# Properties predicted by machine learning for possibly hypothetical materials (not simulated directly)

[ML-r²SCAN shifted to the HSE06 gap+SOC] Ga2InF9 (space group P321): ordinary refractive index at 589 nm = 1.47
[ML-r²SCAN shifted to the HSE06 gap+SOC] SrBi2ZrO6 (space group R3): ordinary refractive index at 589 nm = 2.41
[ML-r²SCAN shifted to the HSE06 gap] defect chalcopyrite mercury indium selenide: ordinary refractive index at 589 nm = 3.08
[ML-r²SCAN+rVV10 shifted to the HSE06 gap] AcIClF (space group P4_122): ordinary refractive index at 589 nm = 1.95
[ML-r²SCAN shifted to the HSE06 gap] Y2S3O9 (space group P6_3/m): ordinary refractive index at 589 nm = 1.68
[ML-r²SCAN shifted to the HSE06 gap] YAgS2 (space group R3m): ordinary refractive index at 589 nm = 2.59
[ML-r²SCAN+rVV10 shifted to the HSE06 gap] NaCsS (space group P4/nmm): ordinary refractive index at 589 nm = 1.99
[ML-r²SCAN+U+rVV10 shifted to the HSE06 gap] Cd2FBr3 (space group P-3m1): ordinary refractive index at 589 nm = 1.94